Task: estimate the ML-r2SCAN+rVV10 with HSE06 band edges result for the I-42d MgSiAs2(101)/F-43m AlAs(110) interface.
Answer: valence offset (film less substrate) 0.31 eV

Task: estimate the ML-r2SCAN+rVV10 with HSE06 band edges result for the I-42d AgInSe2(101)/C2221 Y3TaO7(110) interface.
Answer: valence offset (film less substrate) 2.27 eV

Task: estimate the ML-r2SCAN+rVV10 with HSE06 band edges result for C2/m As2Te3(100) on R-3 NaBiO3(0001).
Answer: valence offset (film less substrate) 2.23 eV

Task: estimate the ML-r2SCAN+rVV10 with HSE06 band edges result for the I-4 ZnGa2Se4(001)/Pm-3m K3OI(110) interface, lattice match 2.
Answer: valence offset (film less substrate) -0.62 eV

Q: What does ML-r2SCAN+rVV10 with HSE06 band edges give for Pm-3m KTaO3(110) on Fd-3m Lu2Sn2O7(110)?
A: The valence offset (film less substrate) is 0.14 eV.

Task: estimate the ML-r2SCAN+rVV10 with HSE06 band edges result for the Pnma CaH2(100)/C2/c LuNbO4(110) interface.
Answer: valence offset (film less substrate) 1.80 eV

Task: estimate the ML-r2SCAN+rVV10 with HSE06 band edges result for the F-43m YNiSb(110)/P63/mmc WSe2(0001) interface.
Answer: valence offset (film less substrate) 0.93 eV

Task: estimate the ML-r2SCAN+rVV10 with HSE06 band edges result for the F-43m ZnS(110)/I4/mmm Ba3In2O6(001) interface, lattice match 2.
Answer: valence offset (film less substrate) 0.39 eV

Task: estimate the ML-r2SCAN+rVV10 with HSE06 band edges result for the F-43m SiC(110)/F-43m DyNiSb(110) interface (remark: 4f levels left out).
Answer: valence offset (film less substrate) -1.32 eV

Q: What does ML-r2SCAN+rVV10 with HSE06 band edges give for the Fm-3m NaCl(100)/P213 RuSi(100) interface, lattice match 2?
A: The valence offset (film less substrate) is -3.76 eV.

Q: What does ML-r2SCAN+rVV10 with HSE06 band edges give for the P-3m1 SrZn2As2(10-11)/Pmc21 AlGaN2(010) [wurtzite (10-10)] interface?
A: The valence offset (film less substrate) is 2.21 eV.

Q: What does ML-r2SCAN+rVV10 with HSE06 band edges give for the Pa-3 MgSe2(100)/Pm-3m SrTiO3(100) interface?
A: The valence offset (film less substrate) is 2.06 eV.

Task: estimate the ML-r2SCAN+rVV10 with HSE06 band edges result for the P-1 HfZrO4(110) [baddeleyite (110)]/P42/mnm SnO2(101) interface.
Answer: valence offset (film less substrate) 0.15 eV

Task: estimate the ML-r2SCAN+rVV10 with HSE06 band edges result for the Fm-3m NaCl(100)/I-42d CuGaS2(101) interface.
Answer: valence offset (film less substrate) -2.74 eV

Q: What does ML-r2SCAN+rVV10 with HSE06 band edges give for the Fdd2 Sr3As4(010)/I-42d CaGeN2(001) interface?
A: The valence offset (film less substrate) is 0.94 eV.

Task: estimate the ML-r2SCAN+rVV10 with HSE06 band edges result for Pm-3m SrTiO3(100) on I4/mcm BaTe2(100).
Answer: valence offset (film less substrate) -3.17 eV